At the ML-r2SCAN+rVV10 with HSE06 band edges level, the point defect Mo(W) in MoWS8 in Pc, #7 (remark: further charges may be stable) shows a transition level ε(0/1-) measured from the VBM of 1.6 eV.
At the ML-HSE06 level, the point defect V(O) in C9H15NO7 in P2_1, #4 (remark: further charges may be stable) shows a transition level ε(0/1-) measured from the VBM of 5.2 eV.
According to ML-HSE06, the point defect V(Se) in Ag8Cd8LiNa7Se16 in P3m1, #156 (remark: further charges may be stable) has a transition level ε(0/1-) measured from the VBM of 1.3 eV.
At the ML-DD-RSH-CAM level, the point defect V(Br) in CeLiBrCl4 in C2/m, #12 (remark: further charges may be stable) shows a transition level ε(0/1-) measured from the VBM of 3.2 eV.
At the ML-r2SCAN+rVV10 with HSE06 band edges level, Al on Zr's site in Zr3Sn2Se8 in C2/m (remark: further charges may be stable) shows a transition level ε(0/1-) measured from the VBM of 0.0 eV.
At the ML-r2SCAN with HSE06 band edges level, W on Ta's site in Ag5TaO5 in C2/m (remark: further charges may be stable) shows a transition level ε(0/1-) measured from the VBM of 1.9 eV.
According to ML-r2SCAN with HSE06 band edges, the point defect F(Se) in Mg2TeSe in P-4m2, #115 (remark: further charges may be stable) has a transition level ε(0/1-) measured from the VBM of 2.4 eV.
According to ML-r2SCAN with HSE06 band edges, the point defect Cu(Be) in BeCN2 in I-4m2, #119 (remark: further charges may be stable) has a transition level ε(0/1-) measured from the VBM of 1.9 eV.
At the ML-HSE06 level, the point defect Zn(Na) in ZnNa2SiS4 in I-4, #82 (remark: further charges may be stable) shows a transition level ε(0/1-) measured from the VBM of 3.4 eV.
According to ML-r2SCAN+rVV10 with HSE06 band edges, K on Ba's site in BaCuScTe2Se in Cmcm (remark: further charges may be stable) has a transition level ε(0/1-) measured from the VBM of 0.0 eV.
At the ML-HSE06 level, the point defect N(i) in W2N2Se in P6_3/mmc, #194 (remark: further charges may be stable) shows a transition level ε(0/1-) measured from the VBM of 0.6 eV.
At the ML-HSE06 level, the point defect Mg(Nd) in Nd12SiO20 in I23, #197 (remark: further charges may be stable; 4f levels left out) shows a transition level ε(0/1-) measured from the VBM of 0.8 eV.
At the ML-r2SCAN with HSE06 band edges level, Si on P's site in NaCuPS4 in I4/mcm (remark: further charges may be stable) shows a transition level ε(0/1-) measured from the VBM of 0.6 eV.
At the ML-r2SCAN with HSE06 band edges level, the point defect Li(Mg) in Mg3SrSiN4 in I4_1/a, #88 (remark: further charges may be stable) shows a transition level ε(0/1-) measured from the VBM of 0.7 eV.
According to ML-r2SCAN+rVV10 with HSE06 band edges, the point defect Mg(Ga) in gallium(III) antimonide (GaSb) in P6_3mc, #186 (remark: further charges may be stable) has a transition level ε(0/1-) measured from the VBM of 0.0 eV.
At the ML-DD-RSH-CAM level, B on S's site in Be2Al3BS8 in P1 (remark: further charges may be stable) shows a transition level ε(0/1-) measured from the VBM of 2.7 eV.